Neural-network predictions for known or invented materials (not calculations):

At the ML-r2SCAN+SOC level, C<sub>6</sub>H<sub>16</sub>Cl<sub>2</sub>Mn<sub>2</sub>Pd (space group P-1, triclinic) shows a valence spin splitting coefficient α of 0.0000 eV Å.
At the ML-r2SCAN+SOC level, As1 O9 V3 (space group Cc, monoclinic) shows a valence spin splitting of 0.04 meV.
At the ML-r2SCAN level, Sr2Ba6AlAs (space group R-3m) shows a resistivity times mean free path of 83 ×10⁻¹⁶ Ω m².
At the ML-r2SCAN level, Ca2 Sr1 Zn6 (space group P6/mmm, hexagonal) shows an absorption of a small sphere in water (400 to 700 nm) of 39.0 μm²/μm³.
According to ML-r2SCAN+rVV10 shifted to the HSE06 gap, C<sub>14</sub>H<sub>13</sub>Ir<sub>3</sub> (space group P-1, triclinic) has an onset of direct absorption at 10 per μm of 2.68 eV.
At the ML-HSE06 level, Ca1 Cl1 S2 Sb1 (space group C2/m, monoclinic) shows an estimated least direct gap of 2.52 eV.
According to ML-r2SCAN, PdPt3W8O32 (space group P-3m1) has a Young's modulus of 98 GPa.
According to ML-r2SCAN, Ca4 Ge1 Pd1 (space group C2/c, monoclinic) has a daylight through a 10 nm film of 40.8 %.
At the ML-r2SCAN level, EuCuGa2 (space group Cmcm) shows a universal anisotropy index of 0.66.
At the ML-r2SCAN level, C1 Co6 Pt3 Si3 (space group R-3m, rhombohedral) shows a reflectance (450 nm) of 46.5 %.
At the ML-r2SCAN+U level, Ba3 O9 V1 Zr2 (space group P-3m1, trigonal) (at a temperature of 300 K) shows a median free path (heat carriers) of 13.4 nm.
At the ML-r2SCAN+SOC level, ZnSiUO6 (space group P-31c) shows a conduction spin splitting coefficient α of 0.0000 eV Å.
According to ML-r2SCAN, LiRhSn4 (space group I4/mcm) has a least unscreened plasma energy over polarisations of 2.38 eV.
At the ML-r2SCAN+rVV10 level, B2 O6 Pb2 Sr1 (space group P-3, trigonal) shows an estimated band gap with spin-orbit coupling of 3.57 eV.
At the ML-r2SCAN level, In1 Ir3 (space group I4/mmm, tetragonal) shows a width of hyperbolic range of 0.000 eV.
At the ML-r2SCAN+rVV10 shifted to the HSE06 gap level, As3 Cs1 Na5 Se1 (space group C2, monoclinic) shows an efficiency of an ideal solar cell 0.5 μm thick by direct absorption of 20.4 %.
At the ML-HSE06+D3 level, CuHgTeBr (space group Pmma) shows an estimated band gap with spin-orbit coupling of 1.70 eV.
At the ML-r2SCAN level, Au1 Hf1 Pd1 Pt1 (space group P4mm, tetragonal) shows a plasmonic quality −ε1/ε2 at 633 nm of 0.03.
According to ML-r2SCAN, Cu2 Hf2 In3 Pb2 Sc5 (space group Pnma, orthorhombic) has a mean sound speed of 2.72 km/s.
According to ML-r2SCAN, Al1 Cl1 O4 Se1 (space group C2/c, monoclinic) has an ionic permittivity of 3.24.
At the ML-r2SCAN level, O8 Rb1 Sc1 Se2 (space group P-3, trigonal) shows an estimated least direct gap of 4.89 eV.
At the ML-r2SCAN level, Hf2InC (space group P63/mmc) shows a longitudinal sound speed of 4.90 km/s.
At the ML-r2SCAN+rVV10 level, As3 Cs6 In1 (space group P2<sub>1</sub>/m, monoclinic) (at a temperature of 300 K) shows a heat capacity weighted anharmonic linewidth percent of frequency of 5.01.
According to ML-r2SCAN, Ir1 P1 Y2 (space group P2<sub>1</sub>/m, monoclinic) has a reflectance (633 nm) of 46.4 %.